Estimates, from a fitted model

For each compound: ML-estimated elastic constant C12 [GPa]; ML-estimated rigidity [GPa]; ML-estimated thermal conductivity [W m⁻¹ K⁻¹]; ML-estimated Debye temperature [K]; ML-estimated enthalpy of formation from the elements [eV/atom]
Zr0.177Nb0.708B2: 100 220 78 860 -0.78
Gd₀.₉₈Ce₀.₀₂: 25.0 22 6.8 180 -0.07
AgCeSe2: 40.6 24 0.97 200 -1.5
Hf₀.₁Zr₀.₉C₀.₉₄: 101 170 28.5 680 -1.1
YBaCo₂.₄₉Fe₁.₅₁O₇: 109 50 3.32 390 -2.2
Zn₀.₇Ni₀.₃OP₀.₀₄: 131 60 5.3 480 -1.7
manganese monochloride (MnCl): 21.9 15 2.65 230 -1.0
CoTmC: 59 68 6.8 360 -0.48